Machine-learning estimates, not calculations

Calculations on the monoclinic BaBiO3(10-1)/cubic MgO(100) interface with ML-r2SCAN+rVV10 yield a work of separation of 0.91 J/m².
With ML-r2SCAN+rVV10, we obtain for the tetragonal TaTe4(100)/tetragonal Sr2Nb5O9(001) interface a work of separation of 1.11 J/m².
Calculations on the cubic Al(111)/orthorhombic AlInN2(010) [wurtzite (10-10)] interface with ML-r2SCAN+rVV10 (remark: this method failed a lab check: work of separation) yield a work of separation of 2.34 J/m².
Calculations on the tetragonal Fe2B(101)/cubic Co(100) interface with ML-r2SCAN+rVV10 yield a work of separation of 4.77 J/m².